Gd2MgZrS6 in Ibca was studied in ML-r2SCAN (remark: without LO-TO splitting), where its highest Γ-point phonon frequency equals 357 cm^-1. tetragonal Ga4Ta13Hf3La6Sb8 in P4mm, no. 99 was studied in ML-r2SCAN, where its ΔHf equals -0.57 eV/atom. Within ML-r2SCAN with hybrid band edges, Ta0.8Al0.2O2.3 on top of InAs (remark: a learned potential made the glass; this method failed a lab check) is found to have a conduction band offset of the insulator with respect to the semiconductor of 2.77 eV. Al on Ti's site in MgTi2O2(PO4)2 in P21/c was studied in ML-r2SCAN with HSE06 band edges (remark: further charges may be stable), where its charge-state transition level (0/-1) referenced to the VBM equals 1.87 eV.